Estimated by a model fitted to DFT

## silicon, vacancy-Cu pair (V_Si–Cu_i)
ML-HSE06 results
association energy for V_Si^0 + Cu_i^+ ⇌ (V_Si–Cu_i)^+ (energy released on pairing): 1.22 eV

## gallium(III) nitride, Ge-Ga pair (Ge_Ga–Ga_i)
ML-estimated HSE06 results
association energy for Ge_Ga^+ + Ga_i^3+ ⇌ (Ge_Ga–Ga_i)^4+ (energy released on pairing): -1.53 eV